Estimates, from a fitted model

material=SrSb2Hg2, property=ML-estimated Debye temperature, value=154 K

MgPt2Al has an ML-estimated Debye characteristic temperature of 315 K at room temperature.

CeB4Rh4 (room temperature) — ML-estimated Debye temperature θ_D: 412 K

Properties of Al67Cu21.29W11.71
ML-estimated Debye temperature: 542 kelvins

The ML-estimated Debye temperature Θ_D of KBi equals 230 kelvin.

Hf2SnN has an ML-estimated Debye temperature that is 289 K.

Inset: YMo6Se8; ML-estimated Debye temperature = 262 K.

MnFeH4S0.3O1.7F5 has an ML-estimated Debye characteristic temperature of 370 K at room temperature.

Lab notebook, p. 12: YScGe2O7, ML-estimated θ_D = 494 K

The ML-estimated Debye temperature θ_D of YPt2Cd (room temperature) is 192 K.

The ML-estimated Debye temperature of OMnLu lies near 401 K.

Using Zr4SiC3? Its ML-estimated characteristic Debye temperature is 699 K.

Mn2SnPd's ML-estimated Debye temperature θ_D is 224 K.